formula	space group	case	theory	change in total magnetization [μ_B]
GeO2	I4/m	neutral Ge vacancy, Ge-rich	ML-r²SCAN	0.0
GaAs₂H₁₂C₁₀S₄N₁₀	Pm, no. 6	neutral hydrogen vacancy defect (Vac(H)), H-rich limit	ML-r²SCAN+rVV10	1.0
C₁₆H₁₆O₄S	P-1, no. 2	neutral hydrogen vacancy defect (Vac(H)), H-rich limit	ML-r²SCAN	1.0
RuMnBiO₆	P4₂nm, no. 102	neutral oxygen vacancy defect (Vac(O)), O-rich limit	ML-r²SCAN+U	0.0
Fe3Sc2Si3	P-1	neutral Fe vacancy, Fe-rich	ML-r²SCAN	2.1
Y₅Ge₂N	I4/mcm, no. 140	neutral germanium vacancy defect (Vac(Ge)), Ge-rich limit	ML-r²SCAN	0.0
HfPtB	Pnma	neutral Pt vacancy, Pt-rich	ML-r²SCAN	0.0
AgCaP₃O₉	P2₁2₁2₁, no. 19	neutral phosphorus vacancy defect (Vac(P)), P-rich limit	ML-r²SCAN	1.1